Estimated by a model fitted to DFT

crystal  space group  case  theory  migration barrier [eV]
hcp Co  #194  V_Co-mediated B_Co diffusion  estimated DFT-r2SCAN  0.77
anatase TiO2  #141  W hopping between interstitial positions, 2+ charge state  ML-DFT-HSE06  1.91